# Estimates from a network trained on simulations for real and hypothetical materials (not first-principles results)

According to ML-DD-RSH-CAM, an O self-interstitial (O_i) in calcium rhenium technetium oxide (Ca2Re3TcO16) (P-1, no. 2) (remark: further charges may be stable) has a donor level (+/0) above Ev of 3.07 eV.
At the ML-HSE06 level, gadolinium technetium oxide (Gd3TcO7) (Amm2, no. 38) shows an estimated E_gap of 1.80 eV.
According to ML-r²SCAN+rVV10, the (10-1) face of barium lanthanum scandium selenide (Ba2La3Sc10Se20) (Pm, no. 6) has a work function φ of 3.45 eV.
At the ML-r2SCAN level, the (110) face of Ta-Nb-Pt compound TaNb6Pt (Amm2, no. 38) shows a work function φ of 4.07 eV.